Surrogate-model predictions for known or invented materials (not simulated directly)

When TcTaTe4 [Pmma, no. 51] (temperature: 300) is calculated with ML-r2SCAN+rVV10, the κ_L (avg., isotopically pure, 300 K, r2SCAN-BTE) is 11.6 W/mK.

We ran ML-r2SCAN+rVV10 on single-layer InSe contacted by Ir(110) and found that its unrelaxed interfacial cleavage energy is 2.06 J/m².